Surrogate-model predictions

At the surrogate HSE06 hybrid DFT level, a V_Zr-Be_i pair in zircon (ZrSiO4) (remark: shallow levels aren't counted) shows a (-/0) CTL below the CBM of 4.87 eV. According to ML-predicted HSE06 hybrid DFT, a H_i-Na_i pair in m-ZrO2 (remark: shallow levels aren't counted) has a (0/2+) CTL below the CBM of 1.48 eV. At the ML-predicted HSE06 hybrid DFT level, Nb on Zn's site next to interstitial Ni in zinc-blende ZnS [F-43m] (remark: shallow levels aren't counted) shows a (-/0) CTL below the CBM of 0.39 eV. According to ML-estimated HSE06 hybrid DFT, Be on Ga's site next to interstitial H in zinc-blende GaAs [F-43m] (remark: shallow levels aren't counted) has a (2-/0) CTL below the CBM of 0.01 eV. According to surrogate HSE06 hybrid DFT, a P_O-P_Si pair in α-quartz SiO2 [P3221] (remark: shallow levels aren't counted) has a (+/2+) CTL below the CBM of 6.03 eV. At the estimated HSE06 hybrid DFT level, Bi on C's site next to interstitial vanadium (V, which isn't a vacancy) in C [Fd-3m] (remark: shallow levels aren't counted) shows a (0/+) CTL below the CBM of 2.51 eV. According to surrogate HSE06 hybrid DFT, Ag on Ga's site next to interstitial vanadium (V, which isn't a vacancy) in wurtzite GaN [P63mc] (remark: shallow levels aren't counted) has a (-/0) CTL below the CBM of 0.22 eV. At the surrogate HSE06 hybrid DFT level, interstitial Mn next to interstitial N in diamond cubic Si [Fd-3m] (remark: shallow levels aren't counted) shows a (0/+) CTL below the CBM of 0.54 eV. At the estimated HSE06 hybrid DFT level, an As_O-Fe_Ti pair in tetragonal SrTiO3 [I4/mcm] (remark: shallow levels aren't counted) shows a (5+/7+) CTL below the CBM of 2.63 eV. At the estimated HSE06 hybrid DFT level, an Y_Hf-Mn_i pair in ferroelectric orthorhombic HfO2 (remark: shallow levels aren't counted) shows a (0/+) CTL below the CBM of 3.07 eV. According to ML-HSE06 hybrid DFT, a Ta_Al-Zn_Al pair in θ-Al2O3 (remark: shallow levels aren't counted) has a (+/2+) CTL below the CBM of 6.56 eV. At the estimated HSE06 hybrid DFT level, a Sb_Be-Se_O pair in wurtzite BeO [P63mc] (remark: shallow levels aren't counted) shows a (-/+) CTL below the CBM of 3.05 eV. According to ML-predicted HSE06 hybrid DFT, a Cd_Hf-V_Zr pair in monoclinic HfZrO4 [Pc] (ordered alloy) (remark: shallow levels aren't counted) has a (3-/2-) CTL below the CBM of 3.6 eV. According to estimated HSE06 hybrid DFT, a V_O-Cu_i pair in α-quartz GeO2 [P3121] (remark: shallow levels aren't counted) has a (-/+) CTL below the CBM of 0.9 eV. At the estimated HSE06 hybrid DFT level, an Y_Al-Fe_i pair in 2H-AlN (remark: shallow levels aren't counted) shows a (-/0) CTL below the CBM of 0.01 eV. At the ML-HSE06 hybrid DFT level, a C_O-Mn_Ga pair in beta-Ga2O3 (remark: shallow levels aren't counted) shows a (+/2+) CTL below the CBM of 1.64 eV. According to ML-predicted HSE06 hybrid DFT, a Mg_Si-Cr_i pair in 4H-SiC (remark: shallow levels aren't counted) has a (0/+) CTL below the CBM of 2.59 eV. According to ML-predicted HSE06 hybrid DFT, a Ba_Y-W_Y pair in bixbyite Y2O3 (remark: shallow levels aren't counted) has a (0/+) CTL below the CBM of 2.44 eV. According to ML-HSE06 hybrid DFT, a S_O-H_i pair in bixbyite In2O3 [Ia-3] (remark: shallow levels aren't counted) has a (3+/5+) CTL below the CBM of 2.07 eV. At the estimated HSE06 hybrid DFT level, a Ga_N-K_B pair in c-BN (remark: shallow levels aren't counted) shows a (-/0) CTL below the CBM of 2.55 eV. At the ML-HSE06 hybrid DFT level, an In_La-Mn_La pair in hexagonal La2O3 [P-3m1] (remark: shallow levels aren't counted) shows a (-/0) CTL below the CBM of 2.76 eV. According to estimated HSE06 hybrid DFT, a Be_Zn-V_Zn pair in sphalerite ZnTe (remark: shallow levels aren't counted) has a (2-/-) CTL below the CBM of 1.68 eV. At the estimated HSE06 hybrid DFT level, a Fe_Zn-Fe_i pair in wurtzite ZnO [P63mc] (remark: shallow levels aren't counted) shows a (+/2+) CTL below the CBM of 1.12 eV. According to ML-predicted HSE06 hybrid DFT, Fe on Sn's site next to Mo on Sn's site in rutile SnO2 [P42/mnm] (remark: shallow levels aren't counted) has a (0/+) CTL below the CBM of 0.07 eV. According to estimated HSE06 hybrid DFT, a P_Mg-Cu_i pair in rock-salt MgO (remark: shallow levels aren't counted) has a (3-/2-) CTL below the CBM of 0.01 eV. At the ML-predicted HSE06 hybrid DFT level, N on Si's site next to a vacancy of N in Si2N2O [Cmc21] (remark: shallow levels aren't counted) shows a (+/2+) CTL below the CBM of 5.76 eV. According to ML-estimated HSE06 hybrid DFT, a Mg_Ca-Zn_Ca pair in α-CaF2 (remark: shallow levels aren't counted) has a (0/+) CTL below the CBM of 8.17 eV. At the ML-predicted HSE06 hybrid DFT level, a Ga_W-Sr_W pair in 2H-WS2 [P63/mmc] (remark: shallow levels aren't counted) shows a (-/0) CTL below the CBM of 1.18 eV. At the surrogate HSE06 hybrid DFT level, an Al_Si-Fe_Si pair in β-Si3N4 [P63/m] (remark: shallow levels aren't counted) shows a (2-/-) CTL below the CBM of 3.88 eV.